Properties predicted by machine learning for possibly hypothetical materials (not simulated directly).

With ML-r2SCAN+rVV10, we obtain for CdCl₇H₄Mg₂Rb₅ in C2/m (remark: without LO-TO splitting) a highest zone-center phonon of 1368 cm⁻¹.